ML estimates for materials that may not exist.

ML-r2SCAN predicts that BeTe2 [Pa-3] has a high-frequency dielectric constant ε∞ (r2SCAN) of 14.3.
ML-r2SCAN gives Zr3Si3Ge2Pt2S20 [I-4] a high-frequency dielectric constant ε∞ (r2SCAN) of 7.34.